# Properties predicted by machine learning

ML-DFT (r2SCAN) run on strontium magnesium disilicate (Sr2MgSi2O7) (P-42_1m, no. 113) finished: mean electron mass = 0.47 m_e
ML-r²SCAN+D3 run on amorphous Ge27S57Se16 (remark: a learned potential made the glass) finished: formation energy = -0.19 eV/atom
ML-DFT (r2SCAN) run on Pd3MgCs2F12 (R-3m, no. 166) finished: energy of formation = -2.25 eV/atom
ML-r²SCAN+rVV10 with HSE06 band edges run on monolayer ZrSe2 on CuZn(110) (remark: this method failed a lab check) finished: electron barrier = 0.24 eV
ML-DFT (r2SCAN) run on Ac2O2S (P6_3/mmc, no. 194) finished: hole mass = 1.70 m_e
ML-r²SCAN with HSE06 band edges run on ZrGa2–aluminum arsenide (001) interface (remark: this method failed a lab check) finished: electron barrier = 0.71 eV
ML-DFT (r2SCAN) run on arsenic in molybdenum at 750 K finished: free energy of segregation to grain boundaries = -1.20 eV
ML-DFT (r2SCAN) run on Ti2As (I4/mmm, no. 139), (103) facet finished: surface energy = 1.59 J/m2
ML-DD-RSH-CAM with spin-orbit coupling run on CaCdAlGeAs (P3m1) finished: predicted band gap = 0.58 eV
ML-hybrid DFT (HSE06) run on KSc6Al3Se14 (P3) finished: predicted band gap = 2.37 eV
ML-DFT (r2SCAN) run on TlPb4Se5 (I4/m) finished: bulk modulus = 46.9 GPa
ML-DFT (r2SCAN) run on Ni6Ta5N9 (P6_3/mcm, no. 193) finished: mean linear thermal expansion at 300 K = 6.7 ppm/K
ML-DD-r²SCANH with spin-orbit coupling run on In2TeO4 (P4_2/mcm, no. 132) finished: predicted band gap = 2.52 eV
ML-r²SCAN+rVV10 run on YSc3O (Pm-3m, no. 221), (110) facet finished: surface energy = 1.46 J/m2
ML-r²SCAN+rVV10 run on P-3m1 Tm2O2S(0001) on Fddd InOF(011) (remark: this method failed a lab check) finished: work of separation = 1.68 J/m²
ML-r²SCAN on a learned potential's paths run on vanadium digermanide (VGe2) (P6_222, no. 180), Ge vacancy diffusion, path: the easiest finished: migration barrier = 0.31 eV
an ML model of a dielectric-dependent hybrid+SOC run on β-Al1.25In0.5Ga0.25O3/β-AlxIn1−xGaO3 (x = 0.75) heterostructure, strained to β-Ga2O3 (−201) (remark: this method failed a lab check) finished: electron barrier from the first layer into the second = -0.11 eV
ML-hybrid DFT (HSE06) run on Zn3K2S4 (Ibam, no. 72), (001) facet, from the bulk band edges finished: ionization energy = 3.56 eV
ML-DFT (r2SCAN) run on thallium(III) sulfide (Tl2S3) (I4_1/amd, no. 141), (001) facet finished: ionization energy = 4.70 eV
ML-r²SCAN with HSE06's shift run on amorphous Si68Al26B6 oxynitride with 52% N (remark: a learned potential made the glass; this method failed a lab check) finished: predicted Tauc gap = 5.11 eV
an ML model of a dielectric-dependent hybrid+SOC run on KxAg1−xNbO3 (x = 0.5)/LaAlxSc1−xO3 (x = 0.5) heterostructure, strained to LaAl0.25In0.75O3 (001) (remark: this method failed a lab check) finished: electron barrier from the first layer into the second = 3.13 eV
ML-r²SCAN with hybrid band edges run on amorphous Y0.8Hf0.2O1.6/gallium antimonide (remark: a learned potential made the glass; this method failed a lab check) finished: electron barrier = 2.16 eV
ML-r²SCAN+rVV10 and PBEsol+U run on CdNa2TeS (P3m1, no. 156) finished: static permittivity = 11.4
ML-r²SCAN with HSE06 band edges run on Ta2Pd3Se8 (Pbam), interstitial Pd (remark: further charges may be stable) finished: transition level above valence band (+1/0) = 0.42 eV
ML-hybrid DFT (HSE06) run on CrHgO2 (P2/m, no. 10) finished: predicted band gap = 0.14 eV
ML-r²SCAN+rVV10 run on Ag(001) on MoC(10−11) (tungsten carbide structure) (remark: this method failed a lab check) finished: work of separation = 2.33 J/m²
ML-r²SCAN+rVV10 run on C16H15NO (P1, no. 1), (010) facet finished: surface energy = 0.10 J/m2
ML-DFT (r2SCAN) run on BeTi3C2 (P6_3/mmc, no. 194), interchange of one Be atom and one Ti atom, charge: 0 finished: energy to exchange two nearby atoms = 3.47 eV
ML-DFT (r2SCAN) run on Zn7Mg40BaN32 (Imm2, no. 44) finished: predicted band gap = 1.13 eV
ML-DFT (r2SCAN) run on GaNb3 (P4_2/n, no. 86), (110) facet finished: surface energy = 1.93 J/m2
ML-r²SCAN with HSE06 band edges run on TiOs–zinc oxide (0001) interface (remark: this method failed a lab check) finished: electron barrier = -0.76 eV
ML-hybrid DFT (HSE06) run on SnTl2O3 (P2_12_12_1, no. 19) finished: electronic permittivity = 5.34